Estimates from a network trained on simulations for possibly hypothetical materials.

Crystal & Theory & Remark & Result \\
\hline
CoAl(110) on NiSi(111) (MnP structure) & ML-r2SCAN+rVV10 & this method failed a lab check & work of separation 3.40 J/m² \\
Pd(111)–diamond-type C(111) interface & ML-r2SCAN+rVV10 with HSE06 band edges & - & electron barrier 3.90 eV \\